Surrogate-model predictions

1. ordered ferroelectric Hf0.5Zr0.5O2 (Pc), interstitial Lu (Lu_i) diffusion, +3 charge state: estimated r2SCAN migration barrier 2.31 eV
2. WSe2 (P63/mmc), As migration by the interstitial mechanism, bulk 2H, charge -1: estimated HSE06 migration barrier 1.18 eV
3. HfO2 (P21/c), Ni migration by the interstitial mechanism, monoclinic, charge +3: ML-estimated r2SCAN migration barrier 3.57 eV
4. θ-Al2O3 (C2/m), interstitial Bi (Bi_i) diffusion, +3 charge state: ML-HSE06 migration barrier 1.51 eV
5. rock-salt TiC (Fm-3m), Ru–vacancy pair moving on the Ti sublattice: ML-estimated r2SCAN migration barrier 5.08 eV
6. Ga2O3 (C2/m), C migration by the vacancy mechanism, β-phase, on O's site, paired with a vacancy of O, charge -2: surrogate r2SCAN migration barrier 3.53 eV
7. ZnTe (F-43m), Ge migration by the interstitial mechanism, zinc-blende, charge 0: ML-HSE06 migration barrier 0.5 eV
8. TiN, interstitial He (He_i) diffusion: ML-r2SCAN migration barrier 0.73 eV
9. α-quartz GeO2 (P3_121), interstitial N (N_i) diffusion, neutral: surrogate r2SCAN migration barrier 1.31 eV
10. anatase TiO2 (I4_1/amd), Se–vacancy pair moving on the O sublattice, neutral: surrogate r2SCAN migration barrier 2.82 eV
11. garnet Al5Y3O12 (Ia-3d), interstitial In (In_i) diffusion, +1 charge state: ML-r2SCAN migration barrier 0.73 eV
12. ZnSe, interstitial Pd (Pd_i) diffusion, neutral: ML-predicted r2SCAN migration barrier 0.43 eV
13. SiC (P63mc), Sn migration by the vacancy mechanism, 4H, on C's site, paired with a vacancy of C, charge -1: ML-predicted r2SCAN migration barrier 4.98 eV
14. NiSi (Pnma), W migration by the vacancy mechanism, orthorhombic, on Si's site, paired with a vacancy of Si: ML-predicted r2SCAN migration barrier 1.91 eV
15. β-Si3N4 (P6_3/m), interstitial Zn (Zn_i) diffusion, +2 charge state: ML-estimated HSE06 migration barrier 0.06 eV
16. GaAs, S–vacancy pair moving on the As sublattice, -1 charge state: estimated r2SCAN migration barrier 2.65 eV
17. fluorite-type CaF2 (Fm-3m), As–vacancy pair moving on the Ca sublattice, -1 charge state: estimated HSE06 migration barrier 1.96 eV
18. BN (P63/mmc), Y migration by the interstitial mechanism, hexagonal, charge +3: surrogate r2SCAN migration barrier 0.7 eV
19. GaSb, Ba–vacancy pair moving on the Ga sublattice, +2 charge state: estimated r2SCAN migration barrier 2.13 eV
20. bixbyite Y2O3 (Ia-3), Cd–vacancy pair moving on the Y sublattice, -4 charge state: surrogate HSE06 migration barrier 2.41 eV
21. orthorhombic YF3 (Pnma), interstitial Te (Te_i) diffusion, neutral: ML-HSE06 migration barrier 0.73 eV
22. CdTe, interstitial Ru (Ru_i) diffusion, +1 charge state: surrogate r2SCAN migration barrier 0.69 eV
23. Ge, Hf–vacancy pair moving on the Ge sublattice, +1 charge state: estimated r2SCAN migration barrier 1.73 eV
24. AlAs (F-43m), He migration by the interstitial mechanism, zinc-blende, charge 0: ML-HSE06 migration barrier 0.92 eV
25. hexagonal La2O3 (P-3m1), interstitial Y (Y_i) diffusion, +3 charge state: surrogate r2SCAN migration barrier 1.61 eV
26. ZnO (P63mc), P migration by the interstitial mechanism, wurtzite, charge -1: ML-predicted HSE06 migration barrier 1.19 eV
27. bulk 2H-MoS2 (P6_3/mmc), interstitial O (O_i) diffusion, neutral: ML-estimated r2SCAN migration barrier 1.34 eV
28. zinc-blende BAs (F-43m), interstitial Pd (Pd_i) diffusion, neutral: ML-estimated r2SCAN migration barrier 1.13 eV
29. ordered zinc-blende Si0.5Ge0.5 (F-43m), interstitial I (I_i) diffusion, +1 charge state: surrogate r2SCAN migration barrier 1.8 eV
30. InP, Lu–vacancy pair moving on the In sublattice, -3 charge state: ML-r2SCAN migration barrier 1.74 eV
31. MgO, P–vacancy pair moving on the O sublattice, +1 charge state: ML-estimated HSE06 migration barrier 3.01 eV
32. ZrO2 (P42/nmc), Ta migration by the vacancy mechanism, tetragonal, on Zr's site, paired with a vacancy of Zr, charge -3: ML-predicted r2SCAN migration barrier 3.45 eV